Within ML-r²SCAN + spin-orbit coupling, Cs₂LiH₃ [Cmcm] is found to have a conduction-band spin-splitting coefficient α of 0.0000 eV Å.

Within ML-DFT-r2SCAN, BaAl₂₄GaFe₁₄Au₄ [P4mm] is found to have a dip reflectance of 46.3 %.